Crystal & Symmetry & Theory & Effective mass of a hole (m*$_h$) [mₑ] \\
\hline
GeOF$_2$ & #29 & ML-r²SCAN+rVV10 & 13.2 \\